# Properties predicted by machine learning for possibly hypothetical materials (not calculations)

ML-r2SCAN predicts that Ba2V8Ga3IrPt2 (space group R3m) has an imaginary dielectric function ε_2 (interband only) at 0.75 eV of 36.2.

ML-r2SCAN predicts that HoTi18Co2Sn2C15 (space group Imm2) has an imaginary dielectric function ε_2 (interband only) at 0.75 eV of 39.7.